Machine-learning estimates, not calculations

1. SiC (P63mc), Fe atom at an interstitial site carrying total charge +3, 4H: surrogate HSE06 energy barrier for diffusion (excluding formation) 2.85 eV
2. monoclinic HfO2, first-neighbour pair formed by one As atom in place of a host O atom and In substituting for Hf: ML-predicted HSE06 binding energy (positive if they attract) (As_O(+3) + In_Hf(-1) → As_O–In_Hf(+2)) 1.43 eV
3. GaAs (F-43m), Hf migration by the interstitial mechanism, zinc-blende, charge +2: ML-r2SCAN migration barrier 1.78 eV
4. α-Al2O3, Cd_Al-Ta_Al complex: estimated HSE06 binding energy (positive if they attract) (Cd_Al(0) + Ta_Al(+2) → Cd_Al–Ta_Al(+2)) 0.26 eV
5. silicon, Ag on Si's site next to interstitial F: ML-predicted HSE06 pair binding energy at total charge 0 1.11 eV
6. Hf0.5Zr0.5O2 in hafnia's polar orthorhombic form, with Hf and Zr in alternate (001) planes, nearest-neighbor pair of interstitial O and a Sr_Zr substitution: surrogate HSE06 (remark: shallow levels aren't counted) (0/-2) level measured from the valence band maximum 1.62 eV
7. α-quartz SiO2, P occupying one O site adjacent to Hf on the Si sublattice: ML-estimated HSE06 energy released by the reaction Hf_Si(0) + P_O(+3) + h⁺ → Hf_Si–P_O(+4) 2.87 eV
8. beta-Si3N4, Ga substituting for N and Ge on the Si sublattice side by side: ML-HSE06 (remark: shallow levels aren't counted) transition level above valence band (+1/0) 2.09 eV